Approximate values from a learned model for real and hypothetical materials (not calculations).

Crystal; Theory; Remark; n-type barrier height [eV]
Li3Sb (100) with a Ta (100) overlayer; ML-r2SCAN+rVV10 with HSE06 band edges; this method failed a lab check; 0.2
KZnF3 (100) with an Au (110) overlayer; ML-r2SCAN+rVV10 with HSE06 band edges; this method failed a lab check; 3.1
SrNb2O6 (101) with a Mo2B (101) overlayer; ML-r2SCAN+rVV10 with HSE06 band edges; this method failed a lab check; 0.4
SrNb2O6 (010) with a BaMoO3 (110) overlayer; ML-r2SCAN+rVV10 with HSE06 band edges; this method failed a lab check; 0.5
zinc-blende BN (110) with a Pd2Si (0001) overlayer; ML-r2SCAN+rVV10 with HSE06 band edges; this method failed a lab check; 2.6
Se (10-10) with a NbAu2 (10-10) overlayer; ML-r2SCAN+rVV10 with HSE06 band edges; this method failed a lab check; 1.2
Li2CeN2 (0001) with a PtTe2 (0001) overlayer; ML-r2SCAN+rVV10 with HSE06 band edges; this method failed a lab check; 2.0
Fm-3m HfN(100) on Fm-3m Li2S(111); ML-r2SCAN+rVV10 with HSE06 band edges; this method failed a lab check; 0.5
hexagonal MoTe2 (0001) with a PrCd (110) overlayer; ML-r2SCAN+rVV10 with HSE06 band edges; "this method failed a lab check; 4f levels left out"; 0.3
HfO2 (011) (Pbca) with a SiTe2 (0001) overlayer; ML-r2SCAN+rVV10 with HSE06 band edges; this method failed a lab check; 3.8
hexagonal CdS (0001)A with a TiSi (001) overlayer; ML-r2SCAN+rVV10 with HSE06 band edges; this method failed a lab check; 0.2
BaZrO3 (100) with an ErMg (110) overlayer; ML-r2SCAN+rVV10 with HSE06 band edges; "this method failed a lab check; 4f levels left out"; 0.3